Machine-learning estimates, not calculations

{"compound": "rock-salt LiH(100) deposited on cubic Cs2TeBr6(100)", "method": "surrogate r2SCAN+rVV10", "work of interfacial separation [J/m^2]": 0.1}